Machine-learning estimates for materials that may not exist (not simulated directly)

ML-r²SCAN run on film of Hf5Si3 on Si(100), with interfacial Ge finished: interfacial energy = 1.02 J/m²
ML-r²SCAN run on film of ZrSi on AlN(0001) finished: interfacial energy = 2.27 J/m²
ML-r²SCAN run on film of La4Rh3 on 6H-SiC(0001) finished: interfacial energy = 1.37 J/m²
ML-r²SCAN run on film of Mo2C on GaN(10-10) finished: interfacial energy = 2.21 J/m²
ML-r²SCAN run on PtIn2 on O-terminated diamond(001) finished: interfacial energy = -1.48 J/m²
ML-r²SCAN run on film of K on H-terminated diamond(100) finished: interfacial energy = 0.61 J/m²
ML-r²SCAN run on film of V3Pd on Si(100), with interfacial La finished: interfacial energy = 0.08 J/m²
ML-r²SCAN run on film of HfAl3 on ZnO(10-10) finished: interfacial energy = -2.36 J/m²
ML-r²SCAN run on film of Nb6C5 on Si(110) finished: interfacial energy = 0.94 J/m²
ML-r²SCAN run on film of NbPd3 on Si(111) finished: interfacial energy = -0.25 J/m²
ML-r²SCAN run on WSi2 on CdS(000-1) finished: interfacial energy = 1.79 J/m²
ML-r²SCAN run on ZrOs2 on 3C-SiC(001) finished: interfacial energy = 1.63 J/m²